Approximate values from a learned model for possibly hypothetical materials (not calculations).

Calculations on an oxygen substitutional on fluorine (O_{F}) in Ba3Al2F12 (No. 58) with ML-r2SCAN with HSE06 band edges (remark: further charges may be stable) yield an acceptor level (0/-1) above Ev of 3.46 eV.
With an ML model of a learned potential, we obtain for a-Te-Sb-As-Ga (13 at.% Sb, 10 at.% As and 5 at.% Ga, balance Te) a mass per unit volume of 5.79 g/cm^3.